{"formula": "AgSbTeO₆", "sg": "No. 163", "xc": "ML-r²SCAN", "remark": "without LO-TO splitting", "highest optical phonon frequency at Γ [1/cm]": 672}
{"formula": "KTaO3/SrSnO3 on SrTiO3(001)", "xc": "an ML model of a dielectric-dependent hybrid + SOC", "remark": "this method failed a lab check", "conduction band offset Ec(SrSnO₃) − Ec(KTaO₃) [eV]": 0.48}